Rough figures, taken from calculations and perturbed at random

Within approximate HSE06, C on O's site next to Si on Hf's site in HfO2 (Pca21) (remark: some electrons of C_O–Si_Hf(-4) may be the host's own) is found to have a charge-state transition level (2−/4−) under the CBM of 0.42 eV. Si on Al's site next to Ti on Al's site in alpha-Al2O3 (R-3c) was studied in approximate HSE06, where its charge-state transition level (0/−) under the CBM equals 0.8 eV. Within approximate HSE06, $\mathrm{Mg_{C}}$–$\mathrm{Al_{C}}$ in cubic C (Fd$\bar{3}$m, #227) is found to have a charge-state transition level (0/−) under the CBM of 3.3 eV. The point defect $\mathrm{As_{N}}$ in wurtzite AlN was studied in approximate HSE06 (remark: As_N can rearrange into a lower defect), where its charge-state transition level (2+/+) under the CBM equals 5.19 eV. Within approximate HSE06, $\mathrm{V_{Y}}$–$\mathrm{Si_{Y}}$ in bixbyite Y$_{2}$O$_{3}$ (remark: the host may rearrange around Si_Y–v_Y(-4); Si_Y–v_Y(-4) may not be converged) is found to have a charge-state transition level (2−/4−) under the CBM of 0.52 eV. $\mathrm{Mg_{Ga}}$–$\mathrm{C_{O}}$ in β-Ga$_{2}$O$_{3}$ (C2/m, #12) was studied in approximate HSE06 (remark: the host may rearrange around C_O–Mg_Ga(+1)), where its charge-state transition level (+/0) under the CBM equals 1.17 eV. A vacancy of Si next to interstitial H in α-quartz SiO2 (P3221) was studied in approximate HSE06, where its charge-state transition level (+/0) under the CBM equals 5.39 eV. Within approximate HSE06, Be on Si's site in 4H-SiC (P63mc) is found to have a charge-state transition level (0/−) under the CBM of 2.77 eV. Within approximate HSE06, Te on P's site next to interstitial H in zinc-blende GaP (F-43m) (remark: Te_P–H_i(+2) is lower with its parts further apart) is found to have a charge-state transition level (2+/0) under the CBM of 1.44 eV. $\mathrm{O_{i}}$–$\mathrm{H_{i}}$ in zinc-blende Si$_{0.5}$Ge$_{0.5}$ (F$\bar{4}$3m, #216) (atomically ordered alloy) was studied in approximate HSE06, where its charge-state transition level (+/−) under the CBM equals 0.33 eV. Within approximate HSE06, $\mathrm{V_{O}}$–$\mathrm{W_{Hf}}$ in monoclinic ordered Hf$_{0.5}$Zr$_{0.5}$O$_{2}$ (Pc, #7) (atomically ordered alloy) is found to have a charge-state transition level (0/2−) under the CBM of 1.33 eV.